Learned estimates of DFT results for possibly hypothetical materials (not calculations):

When MoNiCuO4F2 (space group Pm, #6) (T/K = 300) is calculated with ML-r²SCAN, the isotopically pure lattice thermal conductivity is 4 W/(m K).
When Al7BN8 (space group Cm, #8) is calculated with ML-r²SCAN, the mean lattice thermal conductivity with one isotope of each element at 300 K by the Boltzmann equation in r2SCAN is 49 W/(m K).
We ran ML-r²SCAN on HfCuLiSe3 (space group Pnma, #62) (temperature: 300) and found that its mean lattice thermal conductivity with one isotope of each element at 300 K by the Boltzmann equation in r2SCAN is 1.7 W/(m K).
When In3Li3SiTe4Se4 (space group P2, #3) is calculated with ML-r²SCAN, the mean lattice thermal conductivity with one isotope of each element at 300 K by the Boltzmann equation in r2SCAN is 2.7 W/(m K).
We ran ML-r2SCAN+rVV10 on CdSb2 (space group I4122, #98) (T/K = 300) and found that its isotopically pure lattice thermal conductivity is 1.8 W/(m K).
When cubic SbB (temperature: 300) is calculated with ML-r²SCAN, the mean lattice thermal conductivity with one isotope of each element at 300 K by the Boltzmann equation in r2SCAN is 219 W/(m K).
We ran ML-r2SCAN+rVV10 on BeSrBr4 (space group I41/a, #88) and found that its mean lattice thermal conductivity with one isotope of each element at 300 K by the Boltzmann equation in r2SCAN is 1.1 W/(m K).
When Co4Ca2Si5O18 (space group Cccm, #66) is calculated with ML-r²SCAN, the mean lattice thermal conductivity with one isotope of each element at 300 K by the Boltzmann equation in r2SCAN is 6 W/(m K).
When AlYN2 (space group I-42d, #122) (T/K = 300) is calculated with ML-r²SCAN, the isotopically pure lattice thermal conductivity is 12 W/(m K).
When FeAgSr2Se4 (space group P4/mmm, #123) (T/K = 300) is calculated with ML-r²SCAN, the isotopically pure lattice thermal conductivity is 0.9 W/(m K).
When RaCdSe2 (space group Pmn21) is calculated with ML-r2SCAN+rVV10, the mean lattice thermal conductivity with one isotope of each element at 300 K by the Boltzmann equation in r2SCAN is 1.0 W/(m K).
When Hg3In5Tl3Al2Se14 (space group P-1, #2) (T/K = 300) is calculated with ML-r2SCAN+rVV10, the isotopically pure lattice thermal conductivity is 0.30 W/(m K).
We ran ML-r2SCAN+U on BaCo3P4O14 (space group P21/c, #14) (T/K = 300) and found that its isotopically pure lattice thermal conductivity is 3.0 W/(m K).
When Cs2H2SiO4 (space group P-1, #2) (T/K = 300) is calculated with ML-r²SCAN, the isotopically pure lattice thermal conductivity is 0.7 W/(m K).
We ran ML-r2SCAN+rVV10 on Cu4In2Mg3P20 (space group P21/m, #11) and found that its mean lattice thermal conductivity with one isotope of each element at 300 K by the Boltzmann equation in r2SCAN is 1.3 W/(m K).
We ran ML-r2SCAN+rVV10 on CrGeSe3 (space group R-3) (at 300 K) and found that its isotopically pure lattice thermal conductivity is 15 W/(m K).
When InCa3Sb3 (space group Pnma, #62) is calculated with ML-r²SCAN, the mean lattice thermal conductivity with one isotope of each element at 300 K by the Boltzmann equation in r2SCAN is 1.1 W/(m K).
We ran ML-r2SCAN+U on CdMgP2O7 (space group C2, #5) (T/K = 300) and found that its isotopically pure lattice thermal conductivity is 2.9 W/(m K).
When Al2FeAsO8 (space group Cmmm, #65) (T/K = 300) is calculated with ML-r²SCAN, the isotopically pure lattice thermal conductivity is 32 W/(m K).
When Rb3SbO3 (space group P213) (at 300 K) is calculated with ML-r2SCAN+rVV10, the isotopically pure lattice thermal conductivity is 0.7 W/(m K).
We ran ML-r²SCAN on CaCd2MnS4 (space group I4/mmm) (at 300 K) and found that its isotopically pure lattice thermal conductivity is 2.3 W/(m K).
We ran ML-r²SCAN on TaBa2Cs3O6 (space group C2/m, #12) (T/K = 300) and found that its isotopically pure lattice thermal conductivity is 1.6 W/(m K).
When NpBa3Se6 (space group P2/m, #10) (T/K = 300) is calculated with ML-r2SCAN+rVV10, the isotopically pure lattice thermal conductivity is 1.1 W/(m K).
When BaLi2SiSe4 (space group P-4, #81) is calculated with ML-r²SCAN, the mean lattice thermal conductivity with one isotope of each element at 300 K by the Boltzmann equation in r2SCAN is 1.9 W/(m K).
We ran ML-r2SCAN+U on melilite CoSr2Si2O7 (T/K = 300) and found that its isotopically pure lattice thermal conductivity is 2.1 W/(m K).
We ran ML-r2SCAN+rVV10 on Si4Se3 (space group Pnnm, #58) and found that its mean lattice thermal conductivity with one isotope of each element at 300 K by the Boltzmann equation in r2SCAN is 7 W/(m K).
We ran ML-r²SCAN on Al4LiRb2F15 (space group R-3m, #166) (T/K = 300) and found that its isotopically pure lattice thermal conductivity is 2.0 W/(m K).
We ran ML-r2SCAN+rVV10 on Na2MnSi2Se6 (space group I4/mcm) (at 300 K) and found that its isotopically pure lattice thermal conductivity is 0.8 W/(m K).
We ran ML-r2SCAN+rVV10 on Li2SO3 (space group C2/c, #15) (T/K = 300) and found that its isotopically pure lattice thermal conductivity is 6 W/(m K).
We ran ML-r2SCAN+rVV10 on tin(II) sulfide (space group Cc, #9) (temperature: 300) and found that its mean lattice thermal conductivity with one isotope of each element at 300 K by the Boltzmann equation in r2SCAN is 1.7 W/(m K).
We ran ML-r2SCAN+rVV10 on CrCu2Se4 (space group I-42m, #121) (T/K = 300) and found that its isotopically pure lattice thermal conductivity is 5 W/(m K).
We ran ML-r²SCAN on LiNa2K5Si8 (space group Aea2, #41) and found that its mean lattice thermal conductivity with one isotope of each element at 300 K by the Boltzmann equation in r2SCAN is 0.4 W/(m K).